crystal & space group & theory & reflectivity (450 nm) [%] \\
\hline
LiErHf2Al11V4 & No. 157 & ML-r²SCAN & 52.6 \\
EuAl17In3PdRh9 & No. 12 & ML-r²SCAN & 46.0 \\
Mg5NbIr6 & Cmmm & ML-r²SCAN & 54.1 \\
CaPt2As2 & P4/nmm & ML-r²SCAN & 36.0 \\
Ta8FeCuC6 & No. 38 & ML-r²SCAN & 48.6 \\
Hf8C2N3 & No. 12 & ML-r²SCAN & 42.5 \\
NiPt4Fe5 & No. 123 & ML-r²SCAN & 59.3 \\
La5In3O & I4/mcm & ML-r²SCAN & 47.4 \\
HfZr39Ga2Sb18 & P-62m & ML-r²SCAN & 44.9 \\
Ba4TaAu3 & Pmm2 & ML-r²SCAN & 38.3 \\
Fe13AlSn2 & No. 119 & ML-r²SCAN & 49.9 \\
Hf2VB2 & P4/mbm & ML-r²SCAN & 45.0 \\